These calculated values have been blurred a little, so none is exact.

Q: What is the approximate hybrid DFT (HSE06) transition level ε(2+/0) measured down from the CBM for the Hf_Al–Si_Al center in α-alumina (R3̄c)? A: about 2.8 eV.
The entry for Al on Hf's site next to Ta on Hf's site in HfZrO4 (Pc, an ordered alloy) (remark: some electrons of Al_Hf–Ta_Hf(-4) may be the host's own; Al_Hf–Ta_Hf(-4) may not be converged) records the approximate hybrid DFT (HSE06) transition level ε(2-/4-) measured down from the CBM as about 0.51 eV.
Applied to the Be_Ga–Va_Ga center in hexagonal gallium nitride (remark: Be_Ga–v_Ga(+2) can rearrange into a lower defect; the host may rearrange around Be_Ga–v_Ga(+2); Be_Ga–v_Ga(+1) can rearrange into a lower defect; the host may rearrange around Be_Ga–v_Ga(+1); Be_Ga–v_Ga can rearrange into a lower defect), approximate hybrid DFT (HSE06) gives the transition level ε(2+/+) measured down from the CBM as about 2.5 eV.
When the Ga_Ge–Si_Ge center in tetragonal germanium dioxide is treated with approximate hybrid DFT (HSE06), the donor ionization energy (+/0) is about 3.53 eV.
With the approximate hybrid DFT (HSE06) functional, the transition level ε(2+/+) measured down from the CBM for Nᵢ in 4H-silicon carbide (P6₃mc) (remark: N_i can rearrange into a lower defect) works out to 3.5 eV.
For a system consisting of In on Hf's site next to a vacancy of O in monoclinic HfO2 (P21/c), the approximate hybrid DFT (HSE06) transition level ε(2+/+) measured down from the CBM is about 5.1 eV.
According to approximate hybrid DFT (HSE06), the donor ionization energy (+/0) for the Ti_Hf–Y_Zr center in HZO (HfZrO₄) (Pc, an ordered alloy) (remark: the host may rearrange around Ti_Hf–Y_Zr(+1)) equals 5.23 eV.
In approximate hybrid DFT (HSE06), the donor ionization energy (+/0) associated with Ge on C's site next to Ge on C's site in C (Fd-3m) is about 4.80 eV.
Going by approximate hybrid DFT (HSE06), the transition level ε(2-/3-) measured down from the CBM for the Hf_Al–Hf_Al center in corundum (alumina) (remark: some electrons of Hf_Al–Hf_Al(-3) may be the host's own) should be about 0.35 eV.
Question: For the Ag_Zn–Hᵢ center in B4 zinc oxide, what is the donor ionization energy (+/0) in approximate hybrid DFT (HSE06)? Answer: about 2.2 eV.
Approximate hybrid DFT (HSE06) donor ionization energy (+/0) for Si on Hf's site next to Si on Hf's site in monoclinic HfO2 (P21/c): 4.81 eV.
In the case of the Na_Zn–Va_Zn center in wurtzite zinc oxide (remark: the host may rearrange around Na_Zn–v_Zn(0)), the transition level ε(0/2-) measured down from the CBM from approximate hybrid DFT (HSE06) is 1.01 eV.
The value we adopt for the approximate hybrid DFT (HSE06) transition level ε(2+/0) measured down from the CBM of the C_O–Ga_Al center in α-alumina (R3̄c) is 5.5 eV.
For In on Ga's site next to interstitial N in wurtzite GaN (P63mc), the donor ionization energy (+/0) expected from approximate hybrid DFT (HSE06) is 1.0 eV.
Using approximate hybrid DFT (HSE06), we find that the transition level ε(-/3-) measured down from the CBM for the Ga_Zr–Si_Zr center in baddeleyite (zirconia) (remark: some electrons of Ga_Zr–Si_Zr(-3) may be the host's own; the host may rearrange around Ga_Zr–Si_Zr(-3)) is about 0.1 eV.
If approximate hybrid DFT (HSE06) is used for the Hᵢ–Oᵢ center in α-alumina (R3̄c), the resulting transition level ε(2+/+) measured down from the CBM is 7.7 eV.
